Estimated by a model fitted to DFT

ThNi2(10-11) deposited on V3S(101) by surrogate r2SCAN+rVV10 → work of interfacial separation 3.2 J m⁻²